{"compound": "CsY3S4", "space_group": "P63/mmc", "method": "ML-vdW-DF3-opt2", "heat of formation [eV/atom]": -2.1}
{"compound": "Pd12Ga3Sb", "space_group": "P4/mmm", "method": "ML-r2SCAN", "heat of formation [eV/atom]": -0.4}
{"compound": "NaNiVO4", "space_group": "Fdd2", "method": "ML-HSE06", "heat of formation [eV/atom]": -2.1}
{"compound": "Be2ZnSi4Ge2O15", "space_group": "C2", "method": "ML-HSE06", "heat of formation [eV/atom]": -2.5}
{"compound": "Sr2ScAg3Si4", "space_group": "P-4m2", "method": "ML-r2SCAN", "heat of formation [eV/atom]": -0.3}
{"compound": "Tm2C2Te", "space_group": "C2/c", "method": "ML-r2SCAN", "heat of formation [eV/atom]": -0.9}
{"compound": "ordered Sr0.4Ca0.6O", "space_group": "Amm2", "method": "ML-r2SCAN", "heat of formation [eV/atom]": -3.1}
{"compound": "Ba2AgAuO4", "space_group": "C2/m", "method": "ML-HSE06", "heat of formation [eV/atom]": -1.5}
{"compound": "Be3Fe3Co8Sn6", "space_group": "P42/mmc", "method": "ML-r2SCAN", "heat of formation [eV/atom]": 0.1}
{"compound": "NdRu4B4", "space_group": "I41/acd", "method": "ML-r2SCAN", "heat of formation [eV/atom]": -0.5}
{"compound": "Cr4WMn5", "space_group": "P4/mmm", "method": "ML-r2SCAN", "heat of formation [eV/atom]": 0.1}
{"compound": "Mg2AlBO4F2", "space_group": "Pnma", "method": "ML-r2SCAN", "heat of formation [eV/atom]": -3.3}